Read every value below as a machine-learned estimate of what the stated method would give, not as a calculation or measurement. Some random noise has been added.

We report the ML-predicted r2SCAN segregation energy per dopant atom for Zn on the Si sublattice located at the Si(001)/Li (bcc) boundary (remark: an idealized interface) as about -2.21 eV.
For an extra Ni atom between lattice sites attached to a complex of one vacancy and four N on adjoining lattice sites in silicon, the ML-predicted HSE06 sequential binding energy (energy with which the preformed neutral cluster holds one further neutral interstitial) is 1.06 eV.
The ML-predicted HSE06 result for the incremental interstitial binding energy of an extra Pt atom between lattice sites bound to a single GaV defect in Ge (Fd-3m) (remark: all defects neutral) is 4.0 eV.
The association energy (energy released on pairing, with all species neutral) obtained with ML-predicted HSE06 for the 1NN complex of Ti at an interstitial site with a single P atom replacing Al in LaAlO3 is about 1.57 eV.
According to ML-predicted r2SCAN, the segregation energy (final minus initial energy as the dopant leaves the semiconductor interior for the best interface site) for substitutional Al on the Si site sitting between the LaZn4 film and the Si(001) surface (remark: an idealized interface) equals about -1.5 eV.
For interstitial S as a nearest neighbour of an extra Hf atom between lattice sites in cubic BN, the binding energy (energy released when two neutral defects form a neutral pair) expected from ML-predicted HSE06 is 4.65 eV.
